Surrogate-model predictions

monoclinic ZrO2 (P21/c), Ti on Zr's site next to W on Zr's site
functional: ML-estimated HSE06 hybrid DFT
binding energy of the complex for Ti_Zr^0 + W_Zr^0 → (Ti_Zr-W_Zr)^0 (positive means attraction): 0.16 eV

monoclinic HfO2, Mo-vacancy pair (Mo_Hf–V_O)
functional: ML-predicted HSE06 hybrid DFT
binding energy of the complex for Mo_Hf^0 + V_O^+ → (Mo_Hf-V_O)^+ (positive means attraction): 0.55 eV

diamond cubic Si (Fd-3m), Pd on Si's site next to Pt on Si's site
functional: surrogate HSE06 hybrid DFT
remark: shallow levels aren't counted
E(2-/-) - E_VBM: 1.05 eV

bixbyite In2O3 (Ia-3), Zn on In's site next to interstitial N
functional: estimated HSE06 hybrid DFT
binding energy of the complex for Zn_In^0 + N_i^2+ → (Zn_In-N_i)^2+ (positive means attraction): 1.87 eV

zinc-blende GaAs (F-43m), In on Ga's site next to interstitial vanadium (V, which isn't a vacancy)
functional: estimated HSE06 hybrid DFT
remark: shallow levels aren't counted
E(+/2+) - E_VBM: 0.41 eV

sapphire (Al2O3), Li-Zr pair (Li_Al–Zr_Al)
functional: ML-estimated HSE06 hybrid DFT
remark: shallow levels aren't counted
E(2-/-) - E_VBM: 7.14 eV

β-Ga2O3 (C2/m), B on Ga's site next to Zn on Ga's site
functional: ML-estimated HSE06 hybrid DFT
binding energy of the complex for B_Ga^0 + Zn_Ga^- → (B_Ga-Zn_Ga)^- (positive means attraction): 0.17 eV

α-GaN, F-Y pair (F_N–Y_Ga)
functional: ML-HSE06 hybrid DFT
remark: shallow levels aren't counted
E(0/2+) - E_VBM: 2.54 eV

CuAu-I ordered InGaAs2 (P-4m2), Ta-Fe pair (Ta_Ga–Fe_i), ordered alloy phase
functional: surrogate HSE06 hybrid DFT
binding energy of the complex for neutral pair from neutral constituents (positive means attraction): 0.32 eV

3C-SiC (F-43m), vacancy-mediated Cd diffusion on the Si sublattice, charge state +2
functional: surrogate r2SCAN meta-GGA
migration barrier: 5.15 eV

α-quartz SiO2 (P3221), Ba on Si's site next to a vacancy of Si
functional: ML-estimated HSE06 hybrid DFT
binding energy of the complex for Ba_Si^0 + V_Si^0 → (Ba_Si-V_Si)^0 (positive means attraction): 4.95 eV

beta-Si3N4 (P63/m), P on N's site next to interstitial O
functional: ML-predicted HSE06 hybrid DFT
binding energy of the complex for EF at midgap (positive means attraction): 1.33 eV

rocksalt MgO, N-Zr pair (N_O–Zr_Mg)
functional: ML-predicted HSE06 hybrid DFT
remark: shallow levels aren't counted
E(+/2+) - E_VBM: 0.73 eV

C (Fd-3m), Ge on C's site next to Sb on C's site
functional: estimated HSE06 hybrid DFT
binding energy of the complex for neutral pair from neutral constituents (positive means attraction): -2.87 eV

zincblende GaSb (F-43m), Ca-vacancy pair (Ca_Ga–V_Ga)
functional: ML-predicted HSE06 hybrid DFT
binding energy of the complex for EF at the VBM (positive means attraction): 0.51 eV

HfZrO4 (Pc), Ca migration by the interstitial mechanism, ordered ferroelectric, charge +2
functional: estimated r2SCAN meta-GGA
migration barrier: 2.01 eV